Approximate values: calculated results with some random noise added.

Property: binding energy Eb ((N_O-N_O)[-2] formed from N_O[-1] + N_O[-1], positive = bound); system: the nitrogen–nitrogen complex (N_O–N_O) in cubic scandium oxide; approximate PBE0 value: -0.52 eV.
The predicted binding energy Eb ((Al_Hf-Sr_Hf)[-3] formed from Al_Hf[-1] + Sr_Hf[-2], positive = bound) for Al on Hf's site next to Sr on Hf's site in HfO2 (Pca21), using approximate PBE0, is about 0.6 eV.
For the binding energy Eb ((P_Si-V_O)[-1] formed from P_Si[-1] + V_O[0], positive = bound) of the phosphorus–vacancy complex (P_Si–V_O) in alpha-quartz silica (P3221, No. 154), approximate HSE06 yields 0.96 eV.
Applied to the vacancy–hydrogen complex (V_O–H_i) in zinc oxide (ZnO), approximate HSE06 gives the binding energy Eb ((V_O-H_i)[+3] formed from V_O[+2] + H_i[+1], positive = bound) as about -0.53 eV.
For a system consisting of Ga on Hf's site next to Mg on Hf's site in HfZrO4 (Pc, an ordered alloy), the approximate r2SCAN binding energy Eb ((Ga_Hf-Mg_Hf)[-3] formed from Ga_Hf[-1] + Mg_Hf[-2], positive = bound) is about 0.3 eV.
